Estimates, from a fitted model

Columns: ML-estimated rigidity modulus [gigapascals]; ML-estimated atomic volume [Å³/atom]
GaBMo 130 11.9
Mo2SnSmO8 46 13.5
Ta2Pd 72 16.8
Hf0.6Sn0.4O0.935 (Fm-3m, No. 225) 54 15.3
Al0.5Cr1.5O3 (R-3c, No. 167) 130 9.4
ZnCs0.02In1.98GeCl4 9 28
ZnN2O6 11 12.0
BaPO3 28 16.6
CuCS3 (R-3c, No. 167) 12 19.2
HfC0.194Bi0.776 46 22
GdTi2Cl11 8 28
NiVCo 90 11.5
Lu6AlSiC4 79 17.0
N0.25Si0.75 69 15.0
Si0.18Sn0.82 25 30
Bi2Zn3 15 26
W2Yb2O7 79 11.9
Al0.8V0.616Co6.32W0.264 90 11.5
Cu3Ca3Cs2Sb3P3 23 27
NI2 (P2_1/c, No. 14) 6.2 32
Si0.92Sn0.08 56 21
Al4Dy4Nd2Sr2S17 34 22
Ta0.75Ti0.25C0.98 220 10.8
Mg3Sb0.4975As0.4975Bi0.995Te0.01 17 26
RbF0.2Br0.8 7.5 37
InRu 73 16.6
Y6CdTeS9 28 25
bismuth antimonide 17 33
SmK3F6 16 19.0
CoRhPt 100 13.4
dysprosium ruthenate 80 11.9
BaNaF3 31 15.6